ML-r2SCAN gives AuV3Mn2 [P4/mmm] an energy of formation of -0.1 eV per atom.